Properties predicted by machine learning (not simulated directly).

Sr2Y2GdCu3O8 in P4/mmm was studied in ML-DFT-r2SCAN, where its ΔE_f with SOC equals -2.6 eV/atom.